Surrogate-model predictions

surrogate HSE06 predicts that interstitial H next to interstitial K in monoclinic HfO2 has a binding energy for all-neutral constituents of 3.44 eV.

ML-predicted HSE06 predicts that a complex of Te substituting for Si and an O atom at an interstitial site in 3C-SiC [F-43m] has an energy released by the reaction Te_Si(+2) + O_i(0) → Te_Si–O_i(+2) of -0.01 eV.